Estimates for ideal, clean interfaces

Crystal & Method & Remark & Result \\
\hline
HfRu(111)/tetrairon nitride (111) interface & estimated r²SCAN+rVV10 & - & ideal work of separation (W$_{sep}$) 4.22 J/m² \\
P63/mmc Er(0001) on Pmmn CuTe(001) & estimated r²SCAN+rVV10 & - & ideal work of separation (W$_{sep}$) 2.23 J/m² \\
osmium(0001)/ceria(110) & estimated r²SCAN+rVV10 & this method failed a lab check: a work of adhesion's change between two substrates & separation work 1.72 J/m² \\
Ni$_{3}$Sn$_{4}$(20$\bar{1}$)/Nb$_{4}$AlC$_{3}$(0001) interface & estimated r²SCAN+rVV10 & - & ideal work of separation (W$_{sep}$) 3.57 J/m² \\
Ti$_{5}$Se$_{4}$(110)/thorium monophosphide (100) interface & estimated r²SCAN+rVV10 & - & ideal work of separation (W$_{sep}$) 1.06 J/m² \\
Fm-3m TiN(100) on Fm-3m SnF3(110) & estimated r²SCAN+rVV10 & this method failed a lab check: work of separation & ideal work of separation (W$_{sep}$) 1.94 J/m² \\
LaPd$_{3}$(110)/SrBi$_{2}$O$_{4}$(100) interface & estimated r²SCAN+rVV10 & this method failed a lab check: work of separation & ideal work of separation (W$_{sep}$) 1.23 J/m² \\
cesium tellurium chloride (111)/copper cadmium germanium sulfide (010) interface & estimated r²SCAN+rVV10 & - & ideal work of separation (W$_{sep}$) 0.24 J/m² \\
magnesium fluoride (100)/silver iodide (100) interface & estimated r²SCAN+rVV10 & - & ideal work of separation (W$_{sep}$) 0.27 J/m² \\
yttrium iodide (0001)/thulium oxysulfide (0001) interface & estimated r²SCAN+rVV10 & - & ideal work of separation (W$_{sep}$) 0.27 J/m² \\
zirconium(10$\bar{1}$1)/osmium(10$\bar{1}$1) interface & estimated r²SCAN+rVV10 & - & ideal work of separation (W$_{sep}$) 5.55 J/m² \\
vanadium aluminum carbide (0001)/potassium(110) interface & estimated r²SCAN+rVV10 & - & ideal work of separation (W$_{sep}$) 1.13 J/m² \\
Fd-3m LuRh2(110) on Fd-3m LiGa(100) & estimated r²SCAN+rVV10 & - & ideal work of separation (W$_{sep}$) 3.1 J/m² \\
P6/mmm ZrB2(10-11) on R-3c Fe2O3(10-11) & estimated r²SCAN+rVV10 & this method failed a lab check: work of separation & ideal work of separation (W$_{sep}$) 3.16 J/m² \\
CuZn(110)/calcium titanate (100) & estimated r²SCAN+rVV10 & this method failed a lab check: a work of adhesion's change between two substrates & separation work 0.91 J/m² \\
P63/mmc InGaO3(11-20) on Cmcm Sr3Sn2O7(100) & estimated r²SCAN+rVV10 & - & ideal work of separation (W$_{sep}$) 1.95 J/m² \\
nickel monoboride (111)/AlInP$_{2}$(100) [zincblende (110)] interface & estimated r²SCAN+rVV10 & this method failed a lab check: work of separation & ideal work of separation (W$_{sep}$) 1.48 J/m² \\
P6/mmm CoSn(20-21) on Fm-3m Ir(110) & estimated r²SCAN+rVV10 & - & ideal work of separation (W$_{sep}$) 3.93 J/m² \\
P4/mmm TiAl(101) on Fd-3m ZnGa2O4(110) & estimated r²SCAN+rVV10 & this method failed a lab check: work of separation & ideal work of separation (W$_{sep}$) 2.73 J/m² \\
PdCu$_{3}$(110)/Mo$_{2}$GaC(0001) interface & estimated r²SCAN+rVV10 & - & ideal work of separation (W$_{sep}$) 4.1 J/m² \\
Ti$_{5}$Te$_{4}$(100)/Cs$_{2}$PtC$_{2}$(10$\bar{1}$0) interface & estimated r²SCAN+rVV10 & this method failed a lab check: work of separation & ideal work of separation (W$_{sep}$) 0.31 J/m² \\
BaCu$_{2}$S$_{2}$(001)/lithium antimonide (111) interface & estimated r²SCAN+rVV10 & - & ideal work of separation (W$_{sep}$) 1.14 J/m² \\
ScPdSb(110)/RbLaSe$_{2}$(10$\bar{1}$4) interface & estimated r²SCAN+rVV10 & - & ideal work of separation (W$_{sep}$) 0.8 J/m² \\
cobalt monosilicide (111)/strontium yttrium oxide (100) interface & estimated r²SCAN+rVV10 & this method failed a lab check: work of separation & ideal work of separation (W$_{sep}$) 0.95 J/m² \\
hexagonal niobium nitride (10$\bar{1}$0)/thallium bismuth telluride (10$\bar{1}$4) interface & estimated r²SCAN+rVV10 & this method failed a lab check: work of separation & ideal work of separation (W$_{sep}$) 0.5 J/m² \\
zinc gallate (100)/gallium arsenide (110) interface & estimated r²SCAN+rVV10 & - & ideal work of separation (W$_{sep}$) 1.75 J/m² \\
AuSn(10$\bar{1}$1)/tantalum triselenide (001) interface & estimated r²SCAN+rVV10 & - & ideal work of separation (W$_{sep}$) 0.78 J/m² \\
P63/mmc Nb2GaC(0001) on Im-3m Nb(110) & estimated r²SCAN+rVV10 & - & ideal work of separation (W$_{sep}$) 5.05 J/m² \\
Hf$_{2}$Te(100)/trigonal silica(10$\bar{1}$0) interface & estimated r²SCAN+rVV10 & this method failed a lab check: work of separation & ideal work of separation (W$_{sep}$) 2.22 J/m² \\
Fm-3m Pt(110) on Pbam Ru5Si3(110) & estimated r²SCAN+rVV10 & - & ideal work of separation (W$_{sep}$) 5.12 J/m² \\
beryllium(0001)/Y$_{2}$BiO$_{2}$(101) interface & estimated r²SCAN+rVV10 & - & ideal work of separation (W$_{sep}$) 1.53 J/m² \\
P42/nmc HfO2(100) on R-3m NaInS2(10-14) & estimated r²SCAN+rVV10 & - & ideal work of separation (W$_{sep}$) 0.56 J/m² \\